Estimates, from a fitted model

For each compound: ML-estimated bandgap [electron-volts]; ML-estimated formation enthalpy [eV/atom]
Cs0.02Li0.98O4VZn (R-3), 3.1, -2.30
CsZrAgTe3, 0.53, -0.94
MnCuO3, 1.3, -1.42
AuI3 (gold(III) iodide), 1.0, -0.06
AgI0.7Cl0.3, 2.5, -0.39
AlBr9N3P3, 3.5, -0.64
Ti0.91Zr0.09O2 (I41/amd), 3.2, -3.29
Zn0.99Al0.01O, 3.3, -1.83
YH2BrO5, 4.9, -1.40
Sr2Na4P6S19, 3.0, -0.90
Sn0.3Mg0.7Se, 1.8, -1.10
Ge0.15Sn0.85Bi2Te4, 0.18, -0.25
In0.03Sb0.97SBr, 2.1, -0.49
SbTeIF6, 3.2, -1.86
Cr2O2Se3Sr2, 1.2, -1.95
H8C2SN4O4, 4.8, -0.46
GaCa2ScO5, 5.2, -3.22
GeAg2As6O17, 3.2, -1.32
Sc1.84Sb0.16Se3, 1.3, -1.75
As0.06Ge0.94Te, 0.72, -0.19
CsSnCl0.16Br2.84, 1.9, -1.37
Dy3Mo0.25Ga0.25SiS7, 2.0, -1.80
Ce2NiMnO6, 1.3, -2.87
Fe7Bi4Se13, 0.29, -0.35